Ca10Mg4Ta6Si2O33 in C2/c, No. 15
functional: ML-r2SCAN
elastic constant C11: 247 GPa

Ca2LaGa6Ag12Ge18 in P3m1, No. 156
functional: ML-r2SCAN
SOC-corrected cohesive energy: 3.34 eV per atom

InCoIr2Rh2 in P2_1, No. 4
functional: ML-r2SCAN
average interband ε₂ between 800 and 2500 nm: 73.6

Mg3Cu4Zn in I4/mmm, No. 139
functional: ML-r2SCAN
spectral reflectance R(λ) at 633 nm: 64.6 %